Estimates, from a fitted model

For each compound: ML-estimated band gap [eV]; ML-estimated bulk modulus [gigapascals]; ML-estimated average volume per atom [Å³]
SrGe$_2$As$_2$ (space group P4$_2$mc, tetragonal) 0.78, 56, 24.3
AsSbO (space group P21/c) 1.40, 39.9, 20.8
Sr$_7$TiB$_6$O$_{18}$ 3.90, 61, 12.90
In$_{0.04}$Ga$_{0.96}$CuS$_2$ 2.40, 89, 18.90
EuGe3Te3S2 1.15, 34.4, 27.2
Li$_2$O$_6$SiYb$_2$ 4.18, 121, 11.03
SrZn5Si3As8 1.24, 66, 21.7
Al$_{0.52}$In$_{0.48}$AgTe$_2$ 1.54, 39.4, 31.1
La$_2$Ni$_{0.85}$Cu$_{0.15}$O$_4$ 3.19, 131, 13.47
CdKP 1.05, 35.2, 26.1
K2InGa0.96Al0.04Se4 2.56, 23.3, 28.3
K$_6$Rb$_6$Sb$_2$Te$_3$Se$_6$ 1.85, 14.5, 38.1
B$_3$GeNaO$_7$ (space group Pna2$_1$, orthorhombic) 5.55, 49.7, 11.21
EuAg$_{0.2}$Cu$_{1.8}$GeSe$_4$ 1.85, 49.6, 23.5
Al$_{1.5}$In$_{0.5}$CuCl$_8$ (space group P2$_1$/c, monoclinic) 2.94, 10.6, 26.7
Y$_3$Te$_2$NO$_{11}$ 3.51, 122, 13.14